Estimates from a network trained on simulations for possibly hypothetical materials.

At the ML-PBEsol level, CLi6P2 in P21/c shows an energy of formation of -0.45 eV per atom.
At the ML-r²SCAN+rVV10 level, Na and Ca on each other's sites in BiBr6CaNa in P-31c (charge: 0) shows an energy to exchange two nearby atoms of 0.46 eV.
According to ML-r²SCAN+rVV10, monolayer WSSe (Se side down) on Sn(101) has a unrelaxed work of separation of 0.36 J/m².
According to ML-r²SCAN+rVV10, Zn(0001) on Al2SiO5(001) (andalusite structure) (remark: this method failed a lab check) has a work of separation of 0.59 J/m².